Formula, Space group, Method, Predicted band gap [eV]
Ga2SeSO, I41md, ML-r2SCAN+rVV10, 2.54
RaSr11Lu24O48 (radium strontium lutetium oxide), Imm2, ML-r²SCAN, 3.49